# A fitted model's guesses for possibly hypothetical materials (not calculations)

Within ML-r2SCAN+rVV10, NaAg2Br2Cl [Cmc21] is found to have an effective electron mass in the c direction of 0.37 m0. K3Y2SbSe6 [C2/m] was studied in ML-r2SCAN+rVV10, where its SOC-corrected formation energy equals -1.63 eV/atom.